At the ML-RPBE level, a La2Zn7Al(2 1 1) slab (P-4m2) shows an E_ads of OH (RPBE) of -1.31 eV.
At the ML-RPBE level, a TaIr(1 1 0) slab (Pm-3m) shows a DFT (RPBE) adsorption energy for H* of -0.53 eV.
According to an ML model of the study of adsorption in HSE06 (starting from r2SCAN+rVV10's structures), an erbium orthoaluminate(1 0 0) slab (Pnma) has a HSE06-calculated sulfur adsorption energy ΔE_S of 0.43 eV.
According to ML-RPBE, the (0001) surface of CeAuSb (P63/mmc) has an E_ads of CO (RPBE) of -0.83 eV.
At the ML-r2SCAN meta-GGA level, a Ba4LaMg5(1 0 0) slab (P4/mmm) shows a r2SCAN-calculated hydrogen adsorption energy ΔE_H of -0.69 eV.
At the ML-RPBE level, a Cr2NiPd2(0 0 1) slab (I4mm) shows a DFT (RPBE) adsorption energy for O* of 1.22 eV.
According to ML-RPBE, a tetragonal rhenium disilicide(1 0 1) slab has an E_ads of CO (RPBE) of -1.26 eV.
According to an ML model of the study of adsorption in HSE06+D4 (starting from r2SCAN's structures), a Zn2Be3O3Te2(10-10) slab (P321) has a S adsorption energy (HSE06+D4) of -0.13 eV.
According to ML-RPBE, a CsTmSiS4(1 2 0) slab (P212121) has a DFT (RPBE) adsorption energy for N* of 1.63 eV.
According to an ML model of the study of adsorption in HSE06 (starting from r2SCAN's structures), the (110) surface of AgAlS2 (I-42d) has an E_ads of CO (HSE06) of -0.43 eV.
According to ML-RPBE, a MgTeIn(1 1 1) slab (F-43m) has a DFT (RPBE) adsorption energy for H* of 0.23 eV.
At the ML-RPBE level, a Bi4Sb6O19(1 1 0) slab (I23) shows an E_ads of CH3 (RPBE) of 0.46 eV.
According to an ML model of the study of adsorption in HSE06 (starting from r2SCAN's structures), a Pd2PtGa(1 1 1) slab (P4/mmm) has a HSE06-calculated nitrogen adsorption energy ΔE_N of 1.08 eV.
According to ML-RPBE, a La3Bi2(11-20) slab (P-3m1) has an E_ads of CO (RPBE) of -1.90 eV.
According to ML-r2SCAN meta-GGA, a MgMoRh2(1 0 1) slab (P4/mmm) has a r2SCAN-calculated hydrogen adsorption energy ΔE_H of -0.93 eV.
According to an ML model of the study of adsorption in HSE06 (starting from r2SCAN+rVV10's structures), a Mg3SnP2Se2(1 0 0) slab (Pmc21) has a HSE06-calculated hydrogen adsorption energy ΔE_H of 0.47 eV.